compound; symmetry; case; theory; remark; result
C10H10N4OSe; P-1; -; ML-r2SCAN+rVV10; -; hole effective mass 7 mₑ
P6_222 TaGe2(10-11)/R-3m CuGaO2(01-12) stack; -; -; ML-r2SCAN+rVV10 with HSE06 band edges; this method failed a lab check; electron barrier height 0.8 eV
P63/mmc Tb(0001) on I-42d CuGaTe2(103); -; -; ML-r2SCAN+rVV10 with HSE06 band edges; "this method failed a lab check; 4f levels left out"; electron barrier height 0.6 eV
P3Se4Cl; P-1; -; ML-r2SCAN+rVV10; -; compression modulus 14 GPa
Y3AgZn3; P2/m; -; ML-r2SCAN; -; estimated E_gap 0.0 eV
P6_3/mmc Ti(0001)/Ibam Ba2ZnSb2(110) stack; -; -; ML-r2SCAN+rVV10 with HSE06 band edges; this method failed a lab check; electron barrier height 0.1 eV
Cr2BC; Cmcm; (112) slab; ML-PBEsol; -; surface energy γ 2.4 J m-2
MgGaAlSiN4; I-4; -; ML-r2SCAN; -; hole effective mass 1.7 mₑ
Ca6Au2Si9; Fmm2; neutral vacant Au site, Au-rich regime; ML-r2SCAN; -; formation energy 1.9 eV
Ba(110) on YTaO4(−111) (M′-fergusonite structure); -; -; ML-r2SCAN+rVV10; this method failed a lab check; W_sep 0.9 J m-2
Rb5BiMo4O16; C2/c; Bi vacancy; ML-r2SCAN with HSE06 band edges; further charges may be stable; (-1/0) charge transition level above the VBM 1.8 eV
non-crystalline Ta2O5–HfO2–ZrO2 (50.4 mol% Ta2O5, 27.1 mol% HfO2, 22.6 mol% ZrO2); -; -; ML-r2SCAN with HSE06's shift; "a learned potential made the glass; this method failed a lab check"; estimated Tauc band gap 4.7 eV
VAl5; P6322; -; ML-r2SCAN; -; plasma frequency ω_p 3.2 eV
Gd(C2O4)Cl·3H2O; P21/c; -; ML-r2SCAN+rVV10; -; effective mass of electrons 9 mₑ
ordered In0.875Ga0.125Sb; F-43m; Ga_In–In_Ga double antisite, charge: 0; ML-r2SCAN+rVV10; -; total energy change on exchanging the positions of two nearby atoms -0.1 eV
La6ZnSi2; P-62m; (10-10) surface; ML-r2SCAN; -; surface energy γ 0.8 J m-2